Au2ZrSc (space group No. 225), neutral Zr vacancy (VZr), Zr-rich by ML-DFT-r2SCAN → formation energy 1.07 eV